Estimated by a model fitted to DFT

With estimated r2SCAN, we obtain for diffusion of Si-site Sn via Si vacancies in 3C-carborundum (doubly positive) a migration barrier of 7.19 eV.

With ML-estimated r2SCAN, we obtain for P diffusing interstitially in rutile titanium(IV) oxide (triply positive) a migration barrier of 1.27 eV.